Estimates, from a fitted model

# ML-estimated formation enthalpy per atom [eV atom⁻¹]; ML-estimated thermal conductivity [W/(m K)]; ML-estimated volume per atom [Å³]; ML-estimated modulus of elasticity [GPa]; ML-estimated bulk modulus B [GPa]
Dy3 O12 Sb5 -2.4, 2.10, 16.22, 83, 64
O2 Rb1 Rh1 -1.3, 5.4, 14.78, 125, 98
Ba1 H4 I2 O2 -1.4, 1.03, 18.78, 23.7, 19.6
Ba2 Cl11 Fe3 I2 -1.6, 0.80, 27.9, 24.3, 20.0
NbAl₀.₄Cu₁.₆ -0.18, 19.1, 14.14, 214, 170
F4 Li1 Nd1 -4.0, 4.09, 12.46, 88, 78
C2 Cu1 Mg2 Mo1 O10 -2.0, 2.60, 11.42, 101, 77
Pt3 Sn3 Ta2 -0.49, 10.4, 20.6, 144, 148
YScSnRu2 -0.58, 14.3, 19.56, 125, 120
Hf1 S2 Si2 -1.0, 14.5, 18.79, 107, 66
F16 K3 S1 Y3 -3.6, 1.36, 14.77, 52, 42.5
O5 Ru1 Sr1 Te1 -1.8, 1.99, 14.66, 82, 68
Fe4 Ga8 Y1 (space group I4/mmm, no. 139) -0.33, 10.3, 15.12, 160, 114
Co1 In2 Ni1 -0.13, 22.4, 16.02, 141, 122
Bi1 Pr2 -0.9, 5.0, 31.5, 70, 54
O3 S1 Sr1 (space group P2₁/m, no. 11) -2.4, 1.89, 14.28, 71, 57